Estimated by a model fitted to DFT

{"formula": "TmIn3(111) with a Ni2In3(0001) overlayer", "xc": "ML-estimated r²SCAN+rVV10", "work of separation [J/m2]": 1.61}
{"formula": "In(101) on Ti-terminated Ti2AlN(0001)", "xc": "ML-estimated r²SCAN+rVV10", "remark": "this method has passed no lab check, and failed one on pairs that react", "work of separation [J/m2]": 3.06}
{"formula": "ZnTe(111)B with a Bi2GeTe4(0001) overlayer", "xc": "ML-estimated r²SCAN+rVV10", "work of separation [J/m2]": 0.32}
{"formula": "HfIr3(100) with a PdSb2(100) overlayer", "xc": "ML-estimated r²SCAN+rVV10", "work of separation [J/m2]": 3.19}
{"formula": "Cu(111) with a HfN(100) overlayer", "xc": "ML-estimated r²SCAN+rVV10", "work of separation [J/m2]": 2.62}
{"formula": "InAs(110) with a Cu2O(110) overlayer", "xc": "ML-estimated r²SCAN+rVV10", "work of separation [J/m2]": 1.27}
{"formula": "NiAl(110) on Mo-ended SrMoO3(001) (cubic perovskite structure)", "xc": "ML-estimated r²SCAN+rVV10", "remark": "this method has passed no lab check, and failed one on pairs that react", "work of separation [J/m2]": 1.87}
{"formula": "ZnGa2Se4(100) with a Mo3Ge(100) overlayer", "xc": "ML-estimated r²SCAN+rVV10", "remark": "this method failed a lab check: work of separation", "work of separation [J/m2]": 2.05}
{"formula": "Fm-3m LaSb(100) on Immm Na2PtO2(010)", "xc": "ML-estimated r²SCAN+rVV10", "remark": "this method failed a lab check: work of separation", "work of separation [J/m2]": 0.92}
{"formula": "Nb(110) with a TiSb2(112) overlayer", "xc": "ML-estimated r²SCAN+rVV10", "work of separation [J/m2]": 3.12}
{"formula": "Im-3m Li(100) on I41/amd YSi2(001)", "xc": "ML-estimated r²SCAN+rVV10", "work of separation [J/m2]": 2.05}
{"formula": "ScRh3(110) with a Mn2Au(103) overlayer", "xc": "ML-estimated r²SCAN+rVV10", "work of separation [J/m2]": 3.66}
{"formula": "Ca3VN3(010) with an YNi2(111) overlayer", "xc": "ML-estimated r²SCAN+rVV10", "remark": "this method failed a lab check: work of separation", "work of separation [J/m2]": 2}
{"formula": "SmRh(110) with a HfB2(10-11) overlayer", "xc": "ML-estimated r²SCAN+rVV10", "work of separation [J/m2]": 3.14}
{"formula": "Ag3Sn(100) with a Sn(110) overlayer", "xc": "ML-estimated r²SCAN+rVV10", "work of separation [J/m2]": 1.32}
{"formula": "P6/mmm ScB2(10-11) on Cmcm Pd3S(001)", "xc": "ML-estimated r²SCAN+rVV10", "work of separation [J/m2]": 3.31}
{"formula": "Pt(001) on Ta2C(0001)", "xc": "ML-estimated r²SCAN+rVV10", "remark": "this method has passed no lab check, and failed one on pairs that react", "work of separation [J/m2]": 6.9}
{"formula": "ZrSe3(101) with a Pd(110) overlayer", "xc": "ML-estimated r²SCAN+rVV10", "remark": "this method failed a lab check: work of separation", "work of separation [J/m2]": 2.16}
{"formula": "Pt3Si(11-1) with a TiSi2(001) (Fddd) overlayer", "xc": "ML-estimated r²SCAN+rVV10", "work of separation [J/m2]": 3.89}
{"formula": "P-62m TaN(10-10) on Pm-3m TlCl(110)", "xc": "ML-estimated r²SCAN+rVV10", "remark": "this method failed a lab check: work of separation", "work of separation [J/m2]": 1.6}
{"formula": "Rb2S(110) with a GdScO3(100) overlayer", "xc": "ML-estimated r²SCAN+rVV10", "work of separation [J/m2]": 0.93}
{"formula": "HfGeTe4(010) with a LaCrO3(100) overlayer", "xc": "ML-estimated r²SCAN+rVV10", "work of separation [J/m2]": 0.44}
{"formula": "Y(0001) on NaTaO3(001) (orthorhombic perovskite structure)", "xc": "ML-estimated r²SCAN+rVV10", "remark": "this method failed a lab check: a work of adhesion's change between two substrates", "work of separation [J/m2]": 1.92}
{"formula": "V5Si3(100) with a Pt2Si3(0001) overlayer", "xc": "ML-estimated r²SCAN+rVV10", "work of separation [J/m2]": 4.27}